Q: What does ML-r2SCAN with spin–orbit coupling give for Zn3Al2As4 [No. 15]?
A: The conduction spin splitting coefficient α is 0.0000 eV Å.

Task: estimate the ML-r2SCAN with spin–orbit coupling result for Si28H24N6 [No. 147].
Answer: conduction spin splitting coefficient α 0.0000 eV Å

Q: What does ML-r2SCAN with spin–orbit coupling give for Tl2ZnPbBr6 [No. 146]?
A: The conduction spin splitting coefficient α is 0.4578 eV Å.

Task: estimate the ML-r2SCAN with spin–orbit coupling result for C2H2Au3I2N3 [No. 13].
Answer: conduction spin splitting coefficient α 0.0000 eV Å

Task: estimate the ML-r2SCAN with spin–orbit coupling result for C12H12I2N2Zn [No. 2].
Answer: conduction spin splitting coefficient α 0.0000 eV Å

Task: estimate the ML-r2SCAN with spin–orbit coupling result for Ca3OsH7 [No. 194].
Answer: conduction spin splitting coefficient α 0.0000 eV Å

Task: estimate the ML-r2SCAN with spin–orbit coupling result for Hf6MgAg7F33 [No. 148].
Answer: conduction spin splitting coefficient α 0.0000 eV Å

Task: estimate the ML-r2SCAN with spin–orbit coupling result for Ge2Te5 [No. 12].
Answer: conduction spin splitting coefficient α 0.0000 eV Å

Task: estimate the ML-r2SCAN with spin–orbit coupling result for Mg3Zr3WN8 [No. 166].
Answer: conduction spin splitting coefficient α 0.0000 eV Å

Q: What does ML-r2SCAN with spin–orbit coupling give for Nb2VAg3F18 [No. 63]?
A: The conduction spin splitting coefficient α is 0.0000 eV Å.

Task: estimate the ML-r2SCAN with spin–orbit coupling result for RbPa3O8 [P4/mmm].
Answer: conduction spin splitting coefficient α 0.0000 eV Å

Task: estimate the ML-r2SCAN with spin–orbit coupling result for C17H17ClSi2 [P-1].
Answer: conduction spin splitting coefficient α 0.0000 eV Å